Estimated by a model fitted to DFT

Within estimated r2SCAN+rVV10, Ni(111) on TiAl-ended Ti3AlN(111) (antiperovskite structure) (remark: this method has passed no lab check, and failed one on pairs that react) is found to have a work of separation W_sep of 4.94 J m-2. Within estimated r2SCAN+rVV10, rhombohedral PdCoO2(01-12) deposited on hexagonal TaB2(10-11) is found to have a work of separation W_sep of 2.18 J m-2. orthorhombic PtO2(010) deposited on orthorhombic Sr2PdO3(001) was studied in estimated r2SCAN+rVV10, where its work of separation W_sep equals 1.27 J m-2. Within estimated r2SCAN+rVV10, orthorhombic SrSn(111) deposited on orthorhombic Sb2S3(101) (remark: this method failed a lab check: work of separation) is found to have a work of separation W_sep of 0.84 J m-2. Within estimated r2SCAN+rVV10, Fm-3m Ir(100) on P63/mmc VP(10-10) is found to have a work of separation W_sep of 4.76 J m-2. Cmce Ga(111) on Pnma PtSi(100) was studied in estimated r2SCAN+rVV10, where its work of separation W_sep equals 2.29 J m-2. CuPd(110) on a MgO(001) substrate was studied in estimated r2SCAN+rVV10 (remark: this method failed a lab check: a work of adhesion's change between two substrates), where its work of separation W_sep equals 0.98 J m-2. Within estimated r2SCAN+rVV10, cubic CsAu(100) deposited on tetragonal ZnGa2Te4(100) is found to have a work of separation W_sep of 1 J m-2.